Values estimated by a neural network for real and hypothetical materials (not first-principles results)

1. CuZn(110)/ML phosphorene contact: ML-r²SCAN+rVV10 unrelaxed W_sep 1.00 J m⁻²
2. In(001)/ML MoSe₂ contact: ML-r²SCAN+rVV10 unrelaxed W_sep 0.41 J m⁻²
3. Al(110)/ML Bi₂Se₃ contact: ML-r²SCAN+rVV10 unrelaxed W_sep 1.12 J m⁻²
4. PtTe/ML GaS contact: ML-r²SCAN+rVV10 unrelaxed W_sep 0.26 J m⁻²
5. NbC(100)/ML InSe contact: ML-r²SCAN+rVV10 unrelaxed W_sep 0.53 J m⁻²
6. Ag(111)/ML ZrS₂ contact: ML-r²SCAN+rVV10 unrelaxed W_sep 0.85 J m⁻²
7. Mg(0001)/ML Bi₂Se₃ contact: ML-r²SCAN+rVV10 unrelaxed W_sep 2.07 J m⁻²
8. In(001)/ML InSe contact: ML-r²SCAN+rVV10 unrelaxed W_sep 0.32 J m⁻²